cubic Pt₇Pd₅Cu₆Ti₄ in I4̄3m by ML-DFT-r2SCAN => phonon-limited resistivity at 300 K 33 μΩ cm
BaPt2Si2 in I4/mmm by ML-PBEsol + spin-orbit coupling => phonon-limited resistivity at 300 K 35 μΩ cm
Mg3Zn9Co3Mo in Pnma by ML-DFT-r2SCAN => phonon-limited resistivity at 300 K 54 μΩ cm
Tm2Au2Sc in P42/mnm by ML-DFT-r2SCAN => phonon-limited resistivity at 300 K 128 μΩ cm
orthorhombic Ag₃Pd₂ in Immm by ML-PBEsol + spin-orbit coupling => phonon-limited resistivity at 300 K 2.8 μΩ cm
La4ZnIn3 in P4/mmm by ML-DFT-PBEsol => phonon-limited resistivity at 300 K 73 μΩ cm
orthorhombic Ti₃GeSi in Cmcm by ML-DFT-PBEsol => phonon-limited resistivity at 300 K 31 μΩ cm
BiSc3Te2 in Immm by ML-DFT-r2SCAN => phonon-limited resistivity at 300 K 39 μΩ cm
tetragonal BaGe₂As₂ in P4/mmm by ML-DFT-r2SCAN => phonon-limited resistivity at 300 K 54 μΩ cm
Y2InSn3 in Cmmm by ML-DFT-r2SCAN => phonon-limited resistivity at 300 K 22 μΩ cm
monoclinic TlCu₃SiPd₈Au₆ in C2 by ML-DFT-r2SCAN => phonon-limited resistivity at 300 K 10 μΩ cm
tetragonal W₂Ta in P4₂/mmc by ML-DFT-r2SCAN => phonon-limited resistivity at 300 K 7 μΩ cm
RbC9 in Cmme by ML-DFT-PBEsol => phonon-limited resistivity at 300 K 9 μΩ cm
rhombohedral GaPd₂Ba in R3̄m by ML-DFT-r2SCAN => phonon-limited resistivity at 300 K 19 μΩ cm
tetragonal Ga₆AuY in P4/mmm by ML-PBEsol + spin-orbit coupling => phonon-limited resistivity at 300 K 30 μΩ cm
cubic NdSe₂Ga in Fm3̄m by ML-DFT-r2SCAN => phonon-limited resistivity at 300 K 85 μΩ cm
orthorhombic Ce₃TaN₄ in Cmmm by ML-DFT-PBEsol => phonon-limited resistivity at 300 K 31 μΩ cm
hexagonal Au₅Ga in P6/mmm by ML-PBEsol + spin-orbit coupling => phonon-limited resistivity at 300 K 16 μΩ cm
orthorhombic IrSr₃Ba in Cmc2₁ by ML-DFT-r2SCAN => phonon-limited resistivity at 300 K 48 μΩ cm
cubic RuZr₃ in Pm3̄n by ML-DFT-r2SCAN => phonon-limited resistivity at 300 K 90 μΩ cm
orthorhombic MoTa₂N₅ in Immm by ML-DFT-r2SCAN => phonon-limited resistivity at 300 K 82 μΩ cm
cubic BaGeCu in P2₁3 by ML-DFT-r2SCAN => phonon-limited resistivity at 300 K 89 μΩ cm
cubic Ta₃Sc₆LiB₃Se₁₁ in Fm3̄m by ML-DFT-r2SCAN => phonon-limited resistivity at 300 K 88 μΩ cm
orthorhombic Cu₄Ti₃Ge₄ in Immm by ML-DFT-r2SCAN => phonon-limited resistivity at 300 K 70 μΩ cm
cubic Ni₅Nb₁₂CeP₅ in Pm3̄n by ML-DFT-r2SCAN => phonon-limited resistivity at 300 K 136 μΩ cm
hexagonal TiTe in P6̄m2 by ML-DFT-r2SCAN => phonon-limited resistivity at 300 K 53 μΩ cm
orthorhombic CaZr₃MnBPd₂Au in Pmmn by ML-DFT-PBEsol => phonon-limited resistivity at 300 K 82 μΩ cm
Y3Co4 in Immm by ML-DFT-PBEsol => phonon-limited resistivity at 300 K 69 μΩ cm
cubic AlMn₆Ge in Pm3̄ by ML-DFT-r2SCAN => phonon-limited resistivity at 300 K 69 μΩ cm
Ba5Al5Sn in P-6m2 by ML-PBEsol + spin-orbit coupling => phonon-limited resistivity at 300 K 83 μΩ cm
Al4Ga2Co3 in P4/mmm by ML-DFT-r2SCAN => phonon-limited resistivity at 300 K 16 μΩ cm
hexagonal GaY₃Si₂ in P6̄ by ML-DFT-r2SCAN => phonon-limited resistivity at 300 K 55 μΩ cm